| Formula | Space group | System | Theory | Remark | Result |
|---|---|---|---|---|---|
| melt-quenched amorphous silicon zirconium germanium oxide (Zr/(Si+Zr+Ge) = 0.39, Ge/(Si+Zr+Ge) = 0.08) | - | - | ML-r²SCAN | a learned potential made the glass | static dielectric constant 8.6 |
| ordered Hg$_{0.5}$Zn$_{0.5}$F$_{2}$ | I4/mcm, No. 140 | - | ML-GGA-PBEsol | - | predicted band-gap energy 1.52 eV |
| Eu$_{2}$O$_{2}$(CO$_{3}$) | Cmcm, No. 63 | - | ML-r²SCAN | - | effective hole mass 3.24 m_e |
| Sr$_{4}$Pd | Pm-3m, No. 221 | - | ML-r²SCAN | - | formation energy -0.24 eV per atom |
| YGe | I41/amd | (112) surface | ML-r²SCAN | - | work function φ 3.66 eV |
| BaMg$_{3}$Ga$_{4}$Rh$_{2}$W | R-3m, No. 166 | - | ML-r²SCAN | - | K$_{0}$ 73 GPa |
| PdTe(10-11) contact to LaInO$_{3}$(001), fit 2 | - | - | ML-r2SCAN+rVV10 with HSE06 band edges | this method failed a lab check | Φ$_{Bn}$ 2.19 eV |
| Co$_{2}$GeO$_{6}$ | P4$_{2}$/mnm, No. 136 | - | ML-r²SCAN | - | predicted band-gap energy 0.00 eV |
| AlGaSb$_{2}$(001)/Lu$_{5}$Si$_{3}$ interface | - | - | ML-r2SCAN with HSE06 band edges | this method failed a lab check | Φ$_{Bn}$ 0.28 eV |
| Ca$_{2}$Sc$_{3}$O$_{6}$F | P-1, No. 2 | - | ML-r²SCAN | - | CBM effective mass 1.51 m_e |
| MgZnO (25% Mg)/AlGaN (56.25% Al), strained to Al$_{0.5625}$Ga$_{0.4375}$N (10−10) | - | - | ML-HSE06 with spin–orbit coupling | this method failed a lab check | conduction band offset (second layer relative to the first layer) 0.70 eV |
| Ca$_{6}$Ga$_{2}$NF | Fm-3m, No. 225 | - | ML-r²SCAN | - | intraband plasma frequency 3.20 eV |